A fitted model's guesses for real and hypothetical materials (not calculations):

Task: estimate the ML-r2SCAN+rVV10 result for R-3m CdCN2(01-12) on Fd-3m ZnAl2S4(100) (remark: this method failed a lab check).
Answer: work of separation W_sep 0.68 J m⁻²

Task: estimate the ML-r2SCAN+rVV10 result for an I-42d CuInTe2(110)/P63/mmc WSe2(0001) junction (remark: this method failed a lab check).
Answer: work of separation W_sep 0.23 J m⁻²

Task: estimate the ML-r2SCAN+rVV10 result for a P21/c As2Se3(010)/Pna21 BiInO3(010) junction (remark: this method failed a lab check).
Answer: work of separation W_sep 0.52 J m⁻²

Q: What does ML-r2SCAN+rVV10 give for P42/m La2Pd2O5(110) on P63/mmc MnBi(10-10) (remark: this method failed a lab check)?
A: The work of separation W_sep is 1.21 J m⁻².

Task: estimate the ML-r2SCAN+rVV10 result for an I4/mmm Bi2O2Te(112)/Cmcm Ta3N5(001) junction (remark: this method failed a lab check).
Answer: work of separation W_sep 1.27 J m⁻²

Task: estimate the ML-r2SCAN+rVV10 result for an I4/mmm In(101)/Fm-3m PbS(110) junction (remark: this method failed a lab check).
Answer: work of separation W_sep 0.65 J m⁻²

Task: estimate the ML-r2SCAN+rVV10 result for P4/nmm ZrSiSe(001) on I4/mmm Ba4As2O(001) (remark: this method failed a lab check).
Answer: work of separation W_sep 0.56 J m⁻²

Task: estimate the ML-r2SCAN+rVV10 result for a Fm-3m YB12(111)/Fd-3m ZnAl2O4(111) junction, fit 2 (remark: this method failed a lab check).
Answer: work of separation W_sep 3.04 J m⁻²

Q: What does ML-r2SCAN+rVV10 give for P-6m2 TaN(10-10) on Pmmn Cu3Sn(100) (remark: this method failed a lab check)?
A: The work of separation W_sep is 1.47 J m⁻².

Q: What does ML-r2SCAN+rVV10 give for a Pnma LaScO3(111)/Pm-3m BaNbO3(110) junction (remark: this method failed a lab check)?
A: The work of separation W_sep is 2.55 J m⁻².

Task: estimate the ML-r2SCAN+rVV10 result for a Fm-3m RbCl(100)/P-4m2 HgCdTe2(100) [zincblende (110)] junction (remark: this method failed a lab check).
Answer: work of separation W_sep 0.19 J m⁻²

Task: estimate the ML-r2SCAN+rVV10 result for a P21/c Co2Al9(001)/Pnma BiCuS2(001) junction (remark: this method failed a lab check).
Answer: work of separation W_sep 1.75 J m⁻²

Q: What does ML-r2SCAN+rVV10 give for P63/mmc C(0001) on Pnma ScAlO3(100) (remark: this method failed a lab check)?
A: The work of separation W_sep is 0.38 J m⁻².

Q: What does ML-r2SCAN+rVV10 give for an Imma SiB3(010)/F-43m InP(100) junction, fit 2 (remark: this method failed a lab check)?
A: The work of separation W_sep is 2.53 J m⁻².

Task: estimate the ML-r2SCAN+rVV10 result for R-3c AlF3(10-11) on P42/mnm TiO2(110) (remark: this method failed a lab check).
Answer: work of separation W_sep 1.11 J m⁻²

Task: estimate the ML-r2SCAN+rVV10 result for an I4/mmm Gd2BiO2(101)/P-3m1 Ge2Sb2Te5(0001) junction (remark: this method failed a lab check).
Answer: work of separation W_sep 0.63 J m⁻²